ML-r²SCAN+rVV10 predicts that a-La₅₁N₃₁B₇H₁₁ (mass density 2.137 g cm⁻³) (remark: a learned potential made the glass) has a formation energy per atom of -1.07 eV per atom.

ML-r²SCAN+rVV10 predicts that amorphous Mo77Si15H8 at 2.175 g/cm³ (remark: a learned potential made the glass) has a formation energy per atom of 0.21 eV per atom.

ML-r²SCAN+rVV10 predicts that amorphous 47.1La₂O₃–30.9MgO–22.1SiO₂ (mol%) (remark: a learned potential made the glass) has a formation energy per atom of -3.48 eV per atom.

ML-r²SCAN+rVV10 gives amorphous 78.2HfO₂–11.7Al₂O₃–10.1ZrO₂ (mol%) (remark: a learned potential made the glass) a formation energy per atom of -3.64 eV per atom.

ML-r²SCAN+rVV10 predicts that amorphous Al45Hf36Si19 oxide (remark: a learned potential made the glass) has a formation energy per atom of -3.35 eV per atom.

ML-r²SCAN+rVV10 predicts that a-Si₀.₅₃Ca₀.₄Al₀.₀₇O₀.₉₁₇N₀.₄₃₂ (remark: a learned potential made the glass) has a formation energy per atom of -2.57 eV per atom.

ML-DFT-r2SCAN predicts that Hf₆₅Mg₂₇Co₈ metallic glass (remark: a learned potential made the glass) has a formation energy per atom of 0.10 eV per atom.

ML-r²SCAN+rVV10 gives amorphous In55B32Nb13 oxide (remark: a learned potential made the glass) a formation energy per atom of -2.22 eV per atom.

ML-DFT-r2SCAN predicts that Co₅₀B₁₄Fe₂₇Zr₉ metallic glass (remark: a learned potential made the glass) has a formation energy per atom of -0.02 eV per atom.

ML-r²SCAN+rVV10 predicts that amorphous 45.1ZrO₂–15.6La₂O₃–26.6HfO₂–12.7TiO₂ (mol%) (remark: a learned potential made the glass) has a formation energy per atom of -3.70 eV per atom.

ML-r²SCAN+rVV10 gives amorphous As65Mg35 oxide (remark: a learned potential made the glass) a formation energy per atom of -2.00 eV per atom.

ML-r²SCAN+rVV10 gives amorphous 53.5ZnO–20.3SnO₂–19.3WO₃–7Ga₂O₃ (mol%) (remark: a learned potential made the glass) a formation energy per atom of -1.85 eV per atom.

ML-r²SCAN+rVV10 predicts that a-Te₁₉As₇₀Se₁₁ (remark: a learned potential made the glass) has a formation energy per atom of 0.10 eV per atom.

ML-r²SCAN+rVV10 predicts that a-Si₀.₇₁La₀.₂₁P₀.₀₈O₀.₀₆₆N₁.₂₄₆ (remark: a learned potential made the glass) has a formation energy per atom of -1.32 eV per atom.

ML-r²SCAN+rVV10 predicts that amorphous Pb59Fe41 oxide (remark: a learned potential made the glass) has a formation energy per atom of -1.54 eV per atom.

ML-r²SCAN+rVV10 predicts that As₁₂Sn₆Cu₈₂ metallic glass (remark: a learned potential made the glass) has a formation energy per atom of 0.10 eV per atom.